Estimates, from a fitted model

Each compound, then its ML-estimated band gap [electron volts]
indium nickel telluride (In₂NiTe₄): 0.61
CsPSe₂: 2.05
CdCu₂As₂S₆: 1.66
In₀.₅₃Ga₀.₃₇Al₀.₁As₀.₉₇N₀.₀₃: 0.87
C2/m Rb11Tl6Cl29: 3.22
Cu₇Cr₀.₀₂Ge₀.₉₈Se₅I: 1.33
Mg₂SbN₃: 2.76
potassium cesium niobium oxide (K₀.₂Cs₀.₈NbO₃): 3.46
BaGe₂Sb₂ (I4/mmm, No. 139): 0.48
zinc scandium gallium oxide (ZnSc₁.₄₃Ga₀.₅₇O₄): 4.77
Ca3SrTe4: 3.51
InAs0.88Bi0.12: 0.18
Sr₃Nb₂S₄O₁₆: 3.67
Zn₄HgSeTe₄: 1.31
GaAuGeTe₄ (I4̄, No. 82): 0.72
MnSrTeO₆: 2.36
Cu₀.₀₁Cs₀.₉₉RbP₂Se₈: 2.21
rubidium zinc sulfide (Rb₂Zn₂S₃): 3.77
Ti₆Cu₆O₂₄H₁₂: 2.78
Cl₆Cs₀.₀₄TeTl₁.₉₆: 2.49
Al₀.₈₅Ga₀.₁₅As₀.₉Sb₀.₁: 1.90
ZnGe0.01Sn0.99P2: 1.61
MnCdSe₂O₆: 3.93
CdBiBr₀.₈F₀.₂O₂: 2.86